Estimates for ideal, clean interfaces

| Compound | Functional | Remark | Work of separation [J/m²] |
|---|---|---|---|
| BaS3(001) covered by ScAlO3(001) | estimated r²SCAN+rVV10 | - | 0.31 |
| Pm-3m ZrRu(100) on I4/mmm NbGa3(112) | estimated r²SCAN+rVV10 | - | 4.06 |
| LaZn5(10-10) covered by Ta3B2(111) | estimated r²SCAN+rVV10 | - | 3.85 |
| Cu2GeTe3(010) covered by LuPd(100) | estimated r²SCAN+rVV10 | - | 2.27 |
| Nb-terminated NbB2(0001)/Rh(111) interface | estimated r²SCAN+rVV10 | this method has passed no lab check, and failed one on pairs that react | 6.22 |
| Pd(111) on ZrSi2(001) (C49 structure) | estimated r²SCAN+rVV10 | this method has passed no lab check, and failed one on pairs that react | 4.33 |
| Tl2PtCl6(100) covered by Ca4Bi2O(001) | estimated r²SCAN+rVV10 | - | 0.54 |
| KCuO2(110) covered by Pb(111) | estimated r²SCAN+rVV10 | this method failed a lab check: work of separation | 0.54 |
| t-ZrO2(001) covered by K(110) | estimated r²SCAN+rVV10 | this method failed a lab check: work of separation | 0.69 |
| Zn(10-10) covered by MnIr(112) | estimated r²SCAN+rVV10 | - | 3.24 |
| P4/nmm NdSF(001) on Pbca ZnSb(100) | estimated r²SCAN+rVV10 | - | 0.52 |
| C2/m Ni3Sn4(001) on F-43m ZrCoBi(100) | estimated r²SCAN+rVV10 | this method failed a lab check: work of separation | 2.2 |
| YH2(111) covered by TmIn3(100) | estimated r²SCAN+rVV10 | - | 1.61 |
| ThGe(100) covered by Cu15Si4(100) | estimated r²SCAN+rVV10 | - | 2.31 |
| zinc-blende BN(110) covered by Ac(111) | estimated r²SCAN+rVV10 | this method failed a lab check: work of separation | 1.43 |
| VTc(100) covered by MoP(10-11) | estimated r²SCAN+rVV10 | - | 5.13 |
| BaO-terminated BaZrO3(001)/Tl(0001) interface | estimated r²SCAN+rVV10 | this method failed a lab check: a work of adhesion's change between two substrates | 0.56 |
| P63/mmc Zn(0001) on C2/c MgGeO3(11-1) | estimated r²SCAN+rVV10 | this method failed a lab check: work of separation | 0.79 |
| ZnTe(100) covered by Ca4Al6O13(100) | estimated r²SCAN+rVV10 | - | 0.74 |
| TiGe2(111) covered by IrGe4(10-10) | estimated r²SCAN+rVV10 | - | 1.97 |
| hexagonal La(0001) covered by RuAl(110) | estimated r²SCAN+rVV10 | - | 3.32 |
| P21/c TaON(100) on I41/a AgTcO4(001) | estimated r²SCAN+rVV10 | - | 1.62 |
| SrCaSi(001) covered by BaMg2Bi2(0001) | estimated r²SCAN+rVV10 | - | 1.33 |
| hexagonal Co(0001) covered by MoC(11-20) | estimated r²SCAN+rVV10 | - | 4.14 |